{"formula": "ML BiOCl on a ZrSiTe electrode", "xc": "ML-r2SCAN+rVV10", "unrelaxed work of separation [J/m²]": 0.20}
{"formula": "monolayer WSi2N4 on In(101)", "xc": "ML-r2SCAN+rVV10", "unrelaxed work of separation [J/m²]": 0.32}
{"formula": "ML PbI₂ on a TaN(110) electrode", "xc": "ML-r2SCAN+rVV10", "unrelaxed work of separation [J/m²]": 2.37}
{"formula": "ML Bi₂Te₃ on a TiS₂ electrode", "xc": "ML-r2SCAN+rVV10", "unrelaxed work of separation [J/m²]": 0.26}
{"formula": "ML PtTe₂ on a NbC(100) electrode", "xc": "ML-r2SCAN+rVV10", "unrelaxed work of separation [J/m²]": 0.88}
{"formula": "ML MoSi₂N₄ on a ZrSiS electrode", "xc": "ML-r2SCAN+rVV10", "unrelaxed work of separation [J/m²]": 0.32}
{"formula": "ML HfS₂ on an Au(100) electrode", "xc": "ML-r2SCAN+rVV10", "unrelaxed work of separation [J/m²]": 0.63}
{"formula": "ML SnO on a Ta(111) electrode", "xc": "ML-r2SCAN+rVV10", "unrelaxed work of separation [J/m²]": 2.27}
{"formula": "ML MoTe₂ on an Ag(100) electrode", "xc": "ML-r2SCAN+rVV10", "unrelaxed work of separation [J/m²]": 0.79}
{"formula": "monolayer PtSe2 on RuAl(110)", "xc": "ML-r2SCAN+rVV10", "unrelaxed work of separation [J/m²]": 1.81}
{"formula": "ML MoSSe (Se side down) on a Tl(101̄0) electrode", "xc": "ML-r2SCAN+rVV10", "unrelaxed work of separation [J/m²]": 0.41}
{"formula": "ML BiOI on a Hf(101̄0) electrode", "xc": "ML-r2SCAN+rVV10", "unrelaxed work of separation [J/m²]": 1.11}
{"formula": "monolayer WSe2 on RhTe2", "xc": "ML-r2SCAN+rVV10", "unrelaxed work of separation [J/m²]": 0.32}
{"formula": "ML ZrNCl on a Pd(110) electrode", "xc": "ML-r2SCAN+rVV10", "unrelaxed work of separation [J/m²]": 0.65}
{"formula": "ML MoSi₂N₄ on a TiS₂ electrode", "xc": "ML-r2SCAN+rVV10", "unrelaxed work of separation [J/m²]": 0.29}
{"formula": "ML PtTe₂ on a Td-MoTe₂ electrode", "xc": "ML-r2SCAN+rVV10", "unrelaxed work of separation [J/m²]": 0.28}